Estimates, from a fitted model

# ML-estimated room-temperature resistivity [μΩ·cm]
Co₂Se₂Ta 200
Gd₂YB₂C 130
I4̄3m Ca₃Ag₄Si₄ 54
PdNi₂Si 42